# Machine-learning estimates for possibly hypothetical materials (not calculations)

At the ML-r2SCAN shifted to the HSE06 gap with spin–orbit coupling level, Tl2TeS2Cl4 [C2/m] shows a static refractive index n(0) of 2.52.

According to ML-r2SCAN shifted to the HSE06 gap with spin–orbit coupling, SnRuTaLi [F-43m, No. 216] has a static refractive index n(0) of 4.35.

At the ML-r2SCAN shifted to the HSE06 gap level, SnMgSiO5 [C2/c, No. 15] shows a static refractive index n(0) of 1.72.

At the ML-r2SCAN+rVV10 shifted to the HSE06 gap level, C31H16BCl13O2 [P1, No. 1] shows a static refractive index n(0) of 1.85.

At the ML-r2SCAN+rVV10 shifted to the HSE06 gap level, Co2ZnV2TiO11 [P4mm, No. 99] shows a static refractive index n(0) of 2.31.

At the ML-r2SCAN+U shifted to the HSE06 gap level, PtMn2Ca4O10 [Cmce, No. 64] shows a static refractive index n(0) of 2.39.

At the ML-r2SCAN shifted to the HSE06 gap with spin–orbit coupling level, SbAsTeBr2 [R3m, No. 160] shows a static refractive index n(0) of 3.56.

According to ML-r2SCAN+U shifted to the HSE06 gap, BaIn3Ni8Se16 [P-1] has a static refractive index n(0) of 3.65.

According to ML-r2SCAN+rVV10 shifted to the HSE06 gap, InGaBaSe4 [I-4, No. 82] has a static refractive index n(0) of 2.42.

At the ML-r2SCAN+rVV10 shifted to the HSE06 gap level, C15F11NO2S [P-1, No. 2] shows a static refractive index n(0) of 1.89.

At the ML-r2SCAN+rVV10 shifted to the HSE06 gap level, Ag2AuTaTe4 [P-42m] shows a static refractive index n(0) of 2.87.

At the ML-r2SCAN shifted to the HSE06 gap with spin–orbit coupling level, BiAtCl2 [C2/m, No. 12] shows a static refractive index n(0) of 2.54.

According to ML-r2SCAN shifted to the HSE06 gap with spin–orbit coupling, CsBS2 [R-3m, No. 166] has a static refractive index n(0) of 1.88.

At the ML-r2SCAN shifted to the HSE06 gap with spin–orbit coupling level, WFr3H7 [Fmm2, No. 42] shows a static refractive index n(0) of 1.91.

At the ML-r2SCAN shifted to the HSE06 gap level, VO(OH) [Pnma] shows a static refractive index n(0) of 2.12.

According to ML-r2SCAN+rVV10 shifted to the HSE06 gap, TlAl2NaS4 [Fmm2, No. 42] has a static refractive index n(0) of 2.25.

At the ML-r2SCAN+rVV10 shifted to the HSE06 gap level, UGeSeS3 [Pmn2_1, No. 31] shows a static refractive index n(0) of 2.78.

According to ML-r2SCAN+rVV10 shifted to the HSE06 gap, YTeF [P-6m2, No. 187] has a static refractive index n(0) of 2.70.

At the ML-r2SCAN+rVV10 shifted to the HSE06 gap level, AuAsSe4 [P-1, No. 2] shows a static refractive index n(0) of 2.90.

According to ML-r2SCAN shifted to the HSE06 gap, GaAl2KF6 [R-3, No. 148] has a static refractive index n(0) of 1.555.

According to ML-r2SCAN+rVV10 shifted to the HSE06 gap, Ca5Te4Se [Immm] has a static refractive index n(0) of 2.40.

At the ML-r2SCAN shifted to the HSE06 gap level, ScCa2SbO6 [Fmmm, No. 69] shows a static refractive index n(0) of 1.89.

At the ML-r2SCAN+rVV10 shifted to the HSE06 gap level, Cu3K2S2I [R-3m, No. 166] shows a static refractive index n(0) of 2.07.

According to ML-r2SCAN+rVV10 shifted to the HSE06 gap, SnHf2Na3RbCs2S9 [C222, No. 21] has a static refractive index n(0) of 1.99.

According to ML-r2SCAN+U+rVV10 shifted to the HSE06 gap, Mo3RbI3Cl4 [P-31c, No. 163] has a static refractive index n(0) of 2.23.

At the ML-r2SCAN shifted to the HSE06 gap level, AgPO3 [Pnma] shows a static refractive index n(0) of 1.71.

According to ML-r2SCAN+U shifted to the HSE06 gap, FeMgF5 [P2_1/c, No. 14] has a static refractive index n(0) of 1.478.

According to ML-r2SCAN shifted to the HSE06 gap, Ag4ZrCeBa2F16 [Pmmm, No. 47] has a static refractive index n(0) of 1.76.

At the ML-r2SCAN+rVV10 shifted to the HSE06 gap level, PuPb2TlBr8 [P2/m, No. 10] shows a static refractive index n(0) of 1.95.

According to ML-r2SCAN shifted to the HSE06 gap, CuHg2F4 [Cmmm, No. 65] has a static refractive index n(0) of 1.92.

At the ML-r2SCAN+U shifted to the HSE06 gap level, NiFeSiO4 [Pnma] shows a static refractive index n(0) of 1.84.

According to ML-r2SCAN shifted to the HSE06 gap, PuNp2Sr3O9 [C2/m, No. 12] has a static refractive index n(0) of 2.04.